Neural-network predictions (not first-principles results)

According to ML-r²SCAN, Sr2NdBiS6 [P21/c] has a directionally averaged lattice thermal conductivity κ_l at 300 K for a monoisotopic composition (Peierls–Boltzmann equation, r2SCAN) of 1.24 W/(m K).